Surrogate-model predictions

Calculations on P4/nmm HfSiS (001)/Pnma Ni2Ge (001) with estimated r²SCAN+rVV10 yield a work of separation W_sep of 1.71 J/m².

Calculations on Fm-3m Rb2TeCl6 (111)/R-3 BaSnF6 (11-20) with estimated r²SCAN+rVV10 yield a work of separation W_sep of 0.33 J/m².

Calculations on P63/mmc Dy (0001)/Cmcm NbB (001) with estimated r²SCAN+rVV10 yield a work of separation W_sep of 3.6 J/m².

Calculations on Pm-3m PdCu3 (100)/Fm-3m TaC (100) with estimated r²SCAN+rVV10 yield a work of separation W_sep of 2.59 J/m².

Calculations on I41/amd WB (001)/P4mm BaTiO3 (100) with estimated r²SCAN+rVV10 (remark: this method failed a lab check: work of separation) yield a work of separation W_sep of 1.66 J/m².

Calculations on P63/mmc Re (10-11)/I4/mcm W5Si3 (100) with estimated r²SCAN+rVV10 yield a work of separation W_sep of 3.79 J/m².

With estimated r²SCAN+rVV10, we obtain for Pm-3n Mo3Si (111)/R-3m RbErS2 (0001) (remark: this method failed a lab check: work of separation) a work of separation W_sep of 0.41 J/m².

With estimated r²SCAN+rVV10, we obtain for Fm-3m Ag (111)/Cmcm ZrGe2 (021) a work of separation W_sep of 1.81 J/m².

With estimated r²SCAN+rVV10, we obtain for Fd-3m LaNi2(100) on R-3c Fe2O3(01-12) (remark: this method failed a lab check: work of separation) a work of separation W_sep of 2.8 J/m².

With estimated r²SCAN+rVV10, we obtain for Fd-3m YIr2 (100)/Fm-3m Ag (111) a work of separation W_sep of 2.55 J/m².

Calculations on I41/amd Sn (110)/I4/mmm Sm2O2Te (101) with estimated r²SCAN+rVV10 (remark: this method failed a lab check: work of separation) yield a work of separation W_sep of 0.76 J/m².

Calculations on Pnma Ni2Ge (100)/Fd-3m YIr2 (100) with estimated r²SCAN+rVV10 yield a work of separation W_sep of 3.43 J/m².